formula & theory & remark & ε$_s$ \\
\hline
amorphous W44Zr42Si9Al5 oxynitride with 34% N & ML-r²SCAN & a learned potential made the glass & 19.0 \\
Ta–Se–S glass (6 at.% Ta, 69 at.% Se and 25 at.% S) & ML-r²SCAN & a learned potential made the glass & 7.9 \\
tellurium hafnium oxide glass (Hf/(Te+Hf) = 0.13) & ML-r²SCAN & a learned potential made the glass & 20.8 \\
ZnWGeO$_x$ glass (Zn:W:Ge = 85:9:6) & ML-r²SCAN & a learned potential made the glass & 13.5 \\
Ti$_{0.67}$Zn$_{0.23}$Sn$_{0.07}$Ge$_{0.03}$O$_x$ glass & ML-r²SCAN & a learned potential made the glass & 25.0 \\
amorphous Te53Ta40La7 oxide & ML-r²SCAN & a learned potential made the glass & 21.1 \\
Al-Si-O-N glass (cation ratio Al:Si = 63:37, N/(N+O) = 0.18) & ML-r²SCAN & a learned potential made the glass & 7.5 \\
Sc$_{0.68}$Mg$_{0.2}$Sn$_{0.12}$O$_x$ glass & ML-r²SCAN & a learned potential made the glass & 17.7 \\
Hf$_{0.43}$P$_{0.29}$Mg$_{0.28}$O$_x$ glass & ML-r²SCAN & a learned potential made the glass & 11.0 \\
Pb$_{0.6}$Ga$_{0.34}$Sn$_{0.06}$O$_x$ glass & ML-r²SCAN & a learned potential made the glass & 17.4 \\
amorphous In83Sn12Al5 oxide & ML-r²SCAN & a learned potential made the glass & 15.7 \\
Si$_7$N$_3$ glass (ρ = 2.289 g/cm³) & ML-r²SCAN & a learned potential made the glass & 13.0 \\
amorphous Sb17S4Se79 & ML-r²SCAN & a learned potential made the glass & 14.7 \\
amorphous Si82Al11Mo7 oxide & ML-r²SCAN & a learned potential made the glass & 4.34 \\
Ge–Te–S glass (14 at.% Ge, 70 at.% Te and 16 at.% S) & ML-r²SCAN & a learned potential made the glass & 26.0 \\
amorphous Ti57H43 at 2.191 g/cm³ & ML-r²SCAN & a learned potential made the glass & 15.6 \\
Si$_{0.74}$Ba$_{0.23}$Al$_{0.03}$O$_x$ glass & ML-r²SCAN & a learned potential made the glass & 6.87 \\
Al$_{0.48}$La$_{0.23}$B$_{0.18}$Si$_{0.11}$O$_x$ glass & ML-r²SCAN & a learned potential made the glass & 10.7 \\
Zn$_{0.3}$Sn$_{0.3}$Ga$_{0.23}$La$_{0.17}$O$_x$ glass & ML-r²SCAN & a learned potential made the glass & 15.6 \\
amorphous Ta54Pb46 oxide & ML-r²SCAN & a learned potential made the glass & 21.5 \\
YSiTiO$_x$ glass (Y:Si:Ti = 82:10:8) & ML-r²SCAN & a learned potential made the glass & 17.8 \\
Al$_{0.59}$Ta$_{0.25}$Ti$_{0.16}$O$_x$ glass & ML-r²SCAN & a learned potential made the glass & 13.3 \\
Al–Si–B–H glass (20 at.% Al, 13 at.% Si, 10 at.% B and 57 at.% H, ρ = 1.552 g/cm³) & ML-r²SCAN & a learned potential made the glass & 6.94 \\
Al$_{0.58}$Si$_{0.21}$Y$_{0.21}$O$_x$ glass & ML-r²SCAN & a learned potential made the glass & 9.3 \\
Hf$_{0.48}$Si$_{0.26}$Y$_{0.2}$La$_{0.06}$O$_x$ glass & ML-r²SCAN & a learned potential made the glass & 14.7 \\
amorphous In70Ga17Si8Zr5 oxide & ML-r²SCAN & a learned potential made the glass & 14.9 \\
Zn$_{0.59}$Si$_{0.17}$Ge$_{0.16}$W$_{0.08}$O$_x$ glass & ML-r²SCAN & a learned potential made the glass & 10.2 \\
GeSiZnO$_x$ glass (Ge:Si:Zn = 79:14:7) & ML-r²SCAN & a learned potential made the glass & 5.78 \\
Ge–Si–Se glass (11 at.% Ge, 12 at.% Si and 77 at.% Se) & ML-r²SCAN & a learned potential made the glass & 6.91 \\
Nb$_{0.64}$Ba$_{0.19}$Si$_{0.17}$O$_x$ glass & ML-r²SCAN & a learned potential made the glass & 16.6 \\
PZrO$_x$ glass (P:Zr = 94:6) & ML-r²SCAN & a learned potential made the glass & 5.72 \\
Si$_{0.44}$Li$_{0.34}$B$_{0.22}$O$_x$ glass & ML-r²SCAN & a learned potential made the glass & 5.28 \\